# Estimates from a network trained on simulations (not first-principles results)

At the ML-r²SCAN level, Pd2Ag4In18Al2Li3 (I4/mmm, #139) shows a plasma frequency of 5.1 eV. At the ML-r²SCAN level, Co4RhGa8 (Fm-3c) shows a plasma frequency of 3.1 eV. According to ML-r²SCAN, Mn8N (I4/mmm, #139) has a plasma frequency of 2.8 eV. At the ML-r²SCAN level, In3AgCu2La3 (P-62m, #189) shows a plasma frequency of 2.7 eV. At the ML-r²SCAN level, SnYBa (I4/mmm, #139) shows a plasma frequency of 1.3 eV. At the ML-r²SCAN level, Sn4AgCu2 (R-3m, #166) shows a plasma energy in r2SCAN of 7.1 eV. According to ML-r²SCAN, ZnAg2Ni5 (I4/mmm, #139) has a plasma frequency of 4.9 eV. According to ML-r²SCAN, Cr10ScLa (Pmmm, #47) has a plasma frequency of 1.8 eV.